Machine-learning estimates, not calculations

surrogate r2SCAN+rVV10 predicts that Pna21 BeSiN2(010) on P42/mnm TiO2(110) has a work of interfacial separation of 1.1 J/m². surrogate r2SCAN+rVV10 predicts that NbGe₂(101̄0) grown on Pd(111) has a work of interfacial separation of 3.8 J/m². surrogate r2SCAN+rVV10 predicts that SrTiO₃(110) grown on Rb₂PtC₂(101̄0) has a work of interfacial separation of 0.5 J/m². surrogate r2SCAN+rVV10 gives Cmcm LaRh(010) on P-4m2 InGaSb2(001) [zincblende (100)] (remark: this method failed a lab check: work of separation) a work of interfacial separation of 1.6 J/m². surrogate r2SCAN+rVV10 predicts that Ta₂Ni(110) grown on SnWO₄(010) (remark: this method failed a lab check: work of separation) has a work of interfacial separation of 2.5 J/m². surrogate r2SCAN+rVV10 predicts that Pm-3m ZrRu(110) on Fd-3m YPt2(110) has a work of interfacial separation of 3.4 J/m². surrogate r2SCAN+rVV10 gives TiTc(100) grown on BaAg₂(112) a work of interfacial separation of 2.3 J/m². surrogate r2SCAN+rVV10 predicts that the Pb(111)–TaN-terminated Ta₂N(1̄21̄1) interface (remark: this method has passed no lab check, and failed one on pairs that react) has a work of separation (WoS) of 1.9 J/m². surrogate r2SCAN+rVV10 gives Pd(110) grown on Na(110) a work of interfacial separation of 1.9 J/m². surrogate r2SCAN+rVV10 gives Cu(001) on Li3PO4(110) (lithiophosphate structure) (remark: this method failed a lab check: a work of adhesion's change between two substrates) a work of separation (WoS) of 0.6 J/m². surrogate r2SCAN+rVV10 predicts that TaSi₂(101̄0) grown on InGaP₂(112) [zincblende (110)] (remark: this method failed a lab check: work of separation) has a work of interfacial separation of 2 J/m². surrogate r2SCAN+rVV10 gives CdUO₄(010) grown on zinc-blende BN(110) a work of interfacial separation of 1.4 J/m². surrogate r2SCAN+rVV10 gives PdCu₃(111) grown on YAg(110) a work of interfacial separation of 3.1 J/m². surrogate r2SCAN+rVV10 gives I4/mcm TiSb2(101) on Fm-3m Pt(110) a work of interfacial separation of 3.7 J/m². surrogate r2SCAN+rVV10 predicts that ScAl₃(111) grown on InF₃(112̄0) (remark: this method failed a lab check: work of separation) has a work of interfacial separation of 1.9 J/m². surrogate r2SCAN+rVV10 predicts that Zr₃AlN(010) grown on YSi(001) has a work of interfacial separation of 2.6 J/m². surrogate r2SCAN+rVV10 predicts that BaBr₂(001) grown on cubic CdSe(111)A has a work of interfacial separation of 0.4 J/m². surrogate r2SCAN+rVV10 gives YB₄(100) grown on ThO₂(111) (remark: this method failed a lab check: work of separation) a work of interfacial separation of 1.3 J/m². surrogate r2SCAN+rVV10 gives Mg(101̄0) grown on Li₃N(112̄0) (remark: this method failed a lab check: work of separation) a work of interfacial separation of 1.3 J/m². surrogate r2SCAN+rVV10 gives ScTe(101̄3) grown on Ge₂As₂Te₅(0001) (remark: this method failed a lab check: work of separation) a work of interfacial separation of 1.6 J/m². surrogate r2SCAN+rVV10 predicts that P6/mmm TaB2(10-11) on Cmmm Nb5B6(010) has a work of interfacial separation of 4 J/m². surrogate r2SCAN+rVV10 gives Fm-3m SrS(100) on I41/amd HfSiO4(110) a work of interfacial separation of 0.5 J/m². surrogate r2SCAN+rVV10 gives Fm-3m PrN(100) on P-31m SrSb2O6(10-12) a work of interfacial separation of 1.6 J/m². surrogate r2SCAN+rVV10 gives P-6m2 NbN(10-10) on Fd-3m Co3O4(100) (remark: this method failed a lab check: work of separation) a work of interfacial separation of 2.8 J/m². surrogate r2SCAN+rVV10 gives Bi₄Se₃(0001) grown on NbAu₂(101̄1) a work of interfacial separation of 1.2 J/m². surrogate r2SCAN+rVV10 gives P42/mnm MoO2(100) on P63/mmc Zr(0001) a work of interfacial separation of 4 J/m². surrogate r2SCAN+rVV10 gives V₃Ge(110) grown on rock-salt NbN(100) a work of interfacial separation of 4.3 J/m². surrogate r2SCAN+rVV10 predicts that VN(100) grown on Ag₃Sn(100) has a work of interfacial separation of 1.1 J/m². surrogate r2SCAN+rVV10 gives LiGa(111) grown on CaI₂(0001) (remark: this method failed a lab check: work of separation) a work of interfacial separation of 0.2 J/m². surrogate r2SCAN+rVV10 predicts that ZrMo₂(110) grown on YZn(100) has a work of interfacial separation of 3.5 J/m². surrogate r2SCAN+rVV10 gives Pb(111) grown on TiSb₂(101) a work of interfacial separation of 1 J/m². surrogate r2SCAN+rVV10 gives TiTe₂(0001) grown on Ca₃Ti₂O₇(110) (remark: this method failed a lab check: work of separation) a work of interfacial separation of 0.3 J/m².